Neural-network predictions for real and hypothetical materials (not first-principles results):

Within ML-r2SCAN+rVV10 with HSE06 band edges, a Pd(111)/rutile-structured MgF2(101) stack is found to have an Ec − EF at the interface of 3.9 eV.

Within ML-r2SCAN+rVV10 with HSE06 band edges, Pnma PdGe(111) on I4/mmm Sr2ZnN2(110) (remark: this method failed a lab check) is found to have an Ec − EF at the interface of 0.2 eV.

Within ML-r2SCAN+rVV10, P63/mmc K3Sb(0001) on R-3m KErTe2(0001), fit 2 (remark: this method failed a lab check) is found to have a work of separation per unit area of 0.8 J/m².

KSnSeF (P4/nmm, #129) was studied in ML-DFT-r2SCAN, where its me* equals 0.27 mₑ.